{"compound": "Sr2Be4MoGe3", "space_group": "P-4m2", "method": "ML-DFT (r2SCAN)", "real permittivity ε′ at 633 nm": 6.2}
{"compound": "hexagonal C2SnTi3", "space_group": "P63/mmc, #194", "method": "ML-DFT (r2SCAN)", "real permittivity ε′ at 633 nm": 4.4}